Crystal; Method; Remark; Static dielectric constant
amorphous Mg41Ta34Hf25 oxide; ML-r²SCAN; a learned potential made the glass; 16.4
amorphous Al–Ta–O–N (26.7 at.% Al, 10.4 at.% Ta, 56.6 at.% O and 6.3 at.% N); ML-r²SCAN; a learned potential made the glass; 11.8
amorphous La90W7Si3 oxide; ML-r²SCAN; a learned potential made the glass; 25.6
amorphous Si25.1Zn12.4O62.5; ML-r²SCAN; a learned potential made the glass; 5.80
amorphous Ti74La26 oxide; ML-r²SCAN; a learned potential made the glass; 28.8
amorphous BaSeS (atomic ratio Ba:Se:S = 22:29:49); ML-r²SCAN; a learned potential made the glass; 12.0
amorphous IrCNH (atomic ratio Ir:C:N:H = 20:14:21:45, mass density 1.810 g cm⁻³); ML-r²SCAN; a learned potential made the glass; 9.3
amorphous Sn20.8Si8.9Ga4.4O65.9; ML-r²SCAN; a learned potential made the glass; 11.1
amorphous Si65Ca20Zr15 oxynitride with 71% N; ML-r²SCAN; a learned potential made the glass; 12.2
amorphous S53Te47; ML-r²SCAN; a learned potential made the glass; 21.0
amorphous Si–Al–O–N (33.1 at.% Si, 6.3 at.% Al, 30.3 at.% O and 30.3 at.% N); ML-r²SCAN; a learned potential made the glass; 6.84
amorphous Si16.7Zr9.4Y4.9B3.8O65.2; ML-r²SCAN; a learned potential made the glass; 9.3
amorphous S20As15In6Te59; ML-r²SCAN; a learned potential made the glass; 26.5
amorphous La28.8Y11.2O60; ML-r²SCAN; a learned potential made the glass; 24.2
amorphous BaSbSe (atomic ratio Ba:Sb:Se = 17:44:39); ML-r²SCAN; a learned potential made the glass; 28.6
amorphous Hf20.8Nb10.7O68.5; ML-r²SCAN; a learned potential made the glass; 20.3
a-W–Ti–Ge–Si–O (13.3 at.% W, 8.7 at.% Ti, 3.8 at.% Ge, 3.2 at.% Si and 71.1 at.% O); ML-r²SCAN; a learned potential made the glass; 11.0
amorphous Ge43Mg22Te35; ML-r²SCAN; a learned potential made the glass; 21.4
amorphous Al73Si27 oxynitride with 11% N; ML-r²SCAN; a learned potential made the glass; 7.7
amorphous Al25.7B7.1Si5.1K1.6O60.4; ML-r²SCAN; a learned potential made the glass; 6.68
amorphous Y–Si–O–N (18.9 at.% Y, 18.9 at.% Si, 54.8 at.% O and 7.5 at.% N); ML-r²SCAN; a learned potential made the glass; 11.8
amorphous AgSeS (atomic ratio Ag:Se:S = 7:85:8); ML-r²SCAN; a learned potential made the glass; 12.0
amorphous LaGeSe (atomic ratio La:Ge:Se = 50:22:28); ML-r²SCAN; a learned potential made the glass; 23.5
amorphous GeAsSe (atomic ratio Ge:As:Se = 22:6:72); ML-r²SCAN; a learned potential made the glass; 8.0
amorphous Sr45Ca5O50; ML-r²SCAN; a learned potential made the glass; 13.7
amorphous Mg25.5Al17.4Hf1.8O55.3; ML-r²SCAN; a learned potential made the glass; 9.9
amorphous Nb16Si14.7O69.3; ML-r²SCAN; a learned potential made the glass; 9.8
amorphous Si17Zn12Bi71; ML-r²SCAN; a learned potential made the glass; 28.0
amorphous Y31.8Al3.9Hf3.5O60.7; ML-r²SCAN; a learned potential made the glass; 17.9
amorphous B59Si33Al8 oxynitride with 18% N; ML-r²SCAN; a learned potential made the glass; 4.16
amorphous Al24.6In9.8Ge4.7O60.9; ML-r²SCAN; a learned potential made the glass; 10.4
amorphous Hf–Sr–O–N (30.3 at.% Hf, 9.6 at.% Sr, 39.6 at.% O and 20.4 at.% N); ML-r²SCAN; a learned potential made the glass; 19.1